Task: estimate the ML-r2SCAN+U result for Rb2Co3V2O8(OH)2 in C2/m.
Answer: elastic modulus c33 106 GPa

Task: estimate the ML-r²SCAN result for AlTaTiN in P6̄m2.
Answer: elastic modulus c33 326 GPa